# ML estimates

Calculations on Cs3CuF6 [C2/m] with ML-r2SCAN meta-GGA yield a bulk modulus of 31.2 GPa.
Calculations on the (118) surface of Ba2CuN2 [I4/mmm] with ML-r2SCAN meta-GGA yield a workfunction of 2.08 eV.
With ML-HSE06 hybrid DFT, we obtain for amorphous Si83Sr17 oxynitride with 17% N (remark: a learned potential made the glass) an estimated bandgap energy with band tails included of 4.58 eV.
Calculations on monolayer PtS2 in contact with Fe(100) with ML-r²SCAN+rVV10 with HSE06 band edges (remark: this method failed a lab check) yield a Schottky barrier to the conduction band of 1.48 eV.
With ML-r2SCAN meta-GGA, we obtain for tetragonal Ca5Be4Tl2SiP10 [P-4m2, no. 115] an estimated band gap E_g of 0.00 eV.
With ML-r2SCAN meta-GGA, we obtain for orthorhombic ZrCrSi [Pnma, no. 62] a formation enthalpy of -0.64 eV per atom.
With ML-r²SCAN with HSE06 band edges, we obtain for the Y3Au2/AlP(001) metal-semiconductor junction (remark: this method failed a lab check) a Schottky barrier to the conduction band of 0.25 eV.
With ML-r2SCAN meta-GGA, we obtain for W3Fe glass (remark: a learned potential made the glass) a formation energy E_f of 0.39 eV per atom.
Calculations on the (30-31) hexagonal MnNi4Ga2Si surface [P-62m, no. 189] with ML-r2SCAN meta-GGA yield a specific surface energy of 1.80 J m⁻².
With an ML model of a dielectric-dependent hybrid + spin-orbit coupling, we obtain for the SrTiO3/SrSnxTi1−xO3 (x = 0.75) heterojunction, strained to Ba0.5Sr0.5Hf0.25Sn0.75O3 (001) (remark: this method failed a lab check) a conduction-band offset (SrSn0.75Ti0.25O3 minus SrTiO3) of 0.95 eV.
With ML-r2SCAN meta-GGA, we obtain for Sc3ZrRh4 [R-3m] a free-carrier plasma frequency of 5.04 eV.
With ML-r²SCAN+rVV10, we obtain for hexagonal Sr10Ga5Si2Bi3 [P63/mmc, no. 194] a free-carrier plasma frequency of 1.14 eV.